Machine-learning estimates, not calculations

At the ML-predicted HSE06 level, Ga on Al's site next to a vacancy of La in rhombohedral LaAlO3 (R-3c) (remark: shallow levels aren't counted) shows a trap level Et − Ev (-1/-3) of 0.84 eV.